These calculated values have been blurred a little, so none is exact

Q: What does approximate HSE06 give for the F_C-N_C complex in 4H-SiC?
A: The binding energy of the pair in charge state 0 is 1.56 eV.

Q: What does approximate HSE06 give for the Si_Hf-O_i complex in polar orthorhombic HfO2?
A: The defect-pair binding energy for Si_Hf(+1) + O_i(0) → Si_Hf–O_i(+1) is 1.47 eV.